Machine-learning estimates for possibly hypothetical materials (not simulated directly)

We ran ML-DFT (r2SCAN) on Cs2LiYC6N6 [Fm-3m, no. 225] and found that its mean electron effective mass is 2.24 m_e.

When GdCsGe2F8 [P-1, no. 2] is calculated with ML-DFT (r2SCAN), the mean electron effective mass is 2.72 m_e.

We ran ML-r²SCAN+U on MoZr2Ba3O9 [C2/m, no. 12] and found that its mean electron effective mass is 0.73 m_e.

When Cr3Tl5MnSb3Cl23 [P-31c, no. 163] is calculated with ML-r²SCAN+U+rVV10, the mean electron effective mass is 5.3 m_e.

We ran ML-r²SCAN+U on Co4AlMn3La4Na4O24 [C2, no. 5] and found that its mean electron effective mass is 1.22 m_e.

We ran ML-r²SCAN+U on FeNiCs2F7 [Imma, no. 74] and found that its mean electron effective mass is 19.3 m_e.

We ran ML-HSE06 with spin-orbit coupling where it matters, over all directions on ZnBa6As3Se4 [P3, no. 143] and found that its mean electron effective mass is 0.66 m_e.

When GaYBa2Te5 [Cmc21, no. 36] is calculated with ML-DFT (r2SCAN), the mean electron effective mass is 0.231 m_e.

We ran ML-r²SCAN+U on Ni2FeO5Sc [P2/m, no. 10] and found that its mean electron effective mass is 9.8 m_e.

When Mg6Cr3N10 [P-1] is calculated with ML-DFT (r2SCAN), the mean electron effective mass is 3.0 m_e.

We ran ML-DFT (r2SCAN) on TiGeRuO6 [P-1, no. 2] and found that its mean electron effective mass is 3.0 m_e.

When SnIn2B14H20 [P3, no. 143] is calculated with ML-DFT (r2SCAN), the mean electron effective mass is 1.45 m_e.